Machine-learning estimates, not calculations

ML-r2SCAN gives the In interstitial in the 0 charge state in SiC in P63mc (4H) a rate-limiting migration barrier of 1.41 eV.

ML-predicted HSE06 gives the first-neighbour pair formed by Zn occupying one W site and the V_S defect in bulk 2H-WS2 (remark: shallow levels aren't counted) a ε(0/-1) referenced to the valence band edge of 0.54 eV.